According to ML-r²SCAN with HSE06's shift, a-La$_2$O$_3$–Al$_2$O$_3$–ZrO$_2$ (80.6 mol% La$_2$O$_3$, 13.6 mol% Al$_2$O$_3$, 5.8 mol% ZrO$_2$) (remark: a learned potential made the glass; this method failed a lab check) has a predicted band gap energy by the Tauc method of 5.07 eV.
According to ML-r²SCAN with HSE06's shift, amorphous Si94Ca6 oxynitride with 51% N (remark: a learned potential made the glass; this method failed a lab check) has a predicted band gap energy by the Tauc method of 5.09 eV.
According to ML-r²SCAN with HSE06's shift, a-Bi$_2$O$_3$–Al$_2$O$_3$ (66 mol% Bi$_2$O$_3$, 34 mol% Al$_2$O$_3$) (remark: a learned potential made the glass; this method failed a lab check) has a predicted band gap energy by the Tauc method of 3.34 eV.
At the ML-r²SCAN with HSE06's shift level, amorphous Sb15As16Se69 (remark: a learned potential made the glass; this method failed a lab check) shows a predicted band gap energy by the Tauc method of 1.36 eV.
At the ML-r²SCAN with HSE06's shift level, amorphous Hf81Ni19 oxide (remark: a learned potential made the glass; this method failed a lab check) shows a predicted band gap energy by the Tauc method of 4.83 eV.
At the ML-r²SCAN with HSE06's shift level, a-TiO$_2$–ZrO$_2$ (76 mol% TiO$_2$, 24 mol% ZrO$_2$) (remark: a learned potential made the glass; this method failed a lab check) shows a predicted band gap energy by the Tauc method of 4.08 eV.
According to ML-r²SCAN with HSE06's shift, a-SiO$_2$–MgO–Al$_2$O$_3$–B$_2$O$_3$ (50.3 mol% SiO$_2$, 32.7 mol% MgO, 11.7 mol% Al$_2$O$_3$, 5.3 mol% B$_2$O$_3$) (remark: a learned potential made the glass; this method failed a lab check) has a predicted band gap energy by the Tauc method of 6.19 eV.
According to ML-r²SCAN with HSE06's shift, amorphous As69Te31 (remark: a learned potential made the glass; this method failed a lab check) has a predicted band gap energy by the Tauc method of 0.67 eV.
At the ML-r²SCAN with HSE06's shift level, a-Al$_2$O$_3$–TeO$_2$ (57.5 mol% Al$_2$O$_3$, 42.5 mol% TeO$_2$) (remark: a learned potential made the glass; this method failed a lab check) shows a predicted band gap energy by the Tauc method of 4.16 eV.
According to ML-r²SCAN with HSE06's shift, a-Ga$_{31}$Te$_{44}$Se$_{25}$ (at.%) (remark: a learned potential made the glass; this method failed a lab check) has a predicted band gap energy by the Tauc method of 0.93 eV.
At the ML-r²SCAN with HSE06's shift level, a-TiO$_2$–La$_2$O$_3$–P$_2$O$_5$–ZrO$_2$ (53.9 mol% TiO$_2$, 19.7 mol% La$_2$O$_3$, 11.8 mol% P$_2$O$_5$, 14.5 mol% ZrO$_2$) (remark: a learned potential made the glass; this method failed a lab check) shows a predicted band gap energy by the Tauc method of 4.43 eV.
At the ML-r²SCAN with HSE06's shift level, a-Ge$_{10}$Se$_{67}$S$_{23}$ (at.%) (remark: a learned potential made the glass; this method failed a lab check) shows a predicted band gap energy by the Tauc method of 1.73 eV.
At the ML-r²SCAN with HSE06's shift level, a-Si$_{0.73}$Al$_{0.21}$Sr$_{0.06}$O$_{0.63}$N$_{0.8}$ (remark: a learned potential made the glass; this method failed a lab check) shows a predicted band gap energy by the Tauc method of 5.02 eV.
According to ML-r²SCAN with HSE06's shift, a-TeO$_2$–La$_2$O$_3$–SiO$_2$ (59 mol% TeO$_2$, 28.2 mol% La$_2$O$_3$, 12.8 mol% SiO$_2$) (remark: a learned potential made the glass; this method failed a lab check) has a predicted band gap energy by the Tauc method of 3.88 eV.
At the ML-r²SCAN with HSE06's shift level, a-Ge$_{40}$Sb$_{15}$Te$_{45}$ (at.%) (remark: a learned potential made the glass; this method failed a lab check) shows a predicted band gap energy by the Tauc method of 0.37 eV.
At the ML-r²SCAN with HSE06's shift level, amorphous B57Al16K14Ca13 oxide (remark: a learned potential made the glass; this method failed a lab check) shows a predicted band gap energy by the Tauc method of 6.73 eV.
According to ML-r²SCAN with HSE06's shift, a-HfO$_2$–Al$_2$O$_3$–TiO$_2$–SrO (62.9 mol% HfO$_2$, 12.4 mol% Al$_2$O$_3$, 15.7 mol% TiO$_2$, 9 mol% SrO) (remark: a learned potential made the glass; this method failed a lab check) has a predicted band gap energy by the Tauc method of 4.40 eV.
At the ML-r²SCAN with HSE06's shift level, amorphous Si75Ir25 oxynitride with 69% N (remark: a learned potential made the glass; this method failed a lab check) shows a predicted band gap energy by the Tauc method of 3.61 eV.
At the ML-r²SCAN with HSE06's shift level, amorphous Co59Ta41 oxide (remark: a learned potential made the glass; this method failed a lab check) shows a predicted band gap energy by the Tauc method of 4.24 eV.
According to ML-r²SCAN with HSE06's shift, a-Zr$_{28}$Te$_{72}$ (at.%) (remark: a learned potential made the glass; this method failed a lab check) has a predicted band gap energy by the Tauc method of 1.09 eV.
At the ML-r²SCAN with HSE06's shift level, amorphous Si61La17Al13Mg9 oxynitride with 40% N (remark: a learned potential made the glass; this method failed a lab check) shows a predicted band gap energy by the Tauc method of 4.90 eV.
According to ML-r²SCAN with HSE06's shift, a-In$_2$O$_3$–SiO$_2$–WO$_3$ (32.5 mol% In$_2$O$_3$, 53 mol% SiO$_2$, 14.6 mol% WO$_3$) (remark: a learned potential made the glass; this method failed a lab check) has a predicted band gap energy by the Tauc method of 3.98 eV.
At the ML-r²SCAN with HSE06's shift level, a-Al$_{0.92}$Si$_{0.08}$O$_{0.74}$N$_{0.53}$ (remark: a learned potential made the glass; this method failed a lab check) shows a predicted band gap energy by the Tauc method of 4.46 eV.
At the ML-r²SCAN with HSE06's shift level, a-B$_{18}$Se$_{82}$ (at.%) (remark: a learned potential made the glass; this method failed a lab check) shows a predicted band gap energy by the Tauc method of 1.67 eV.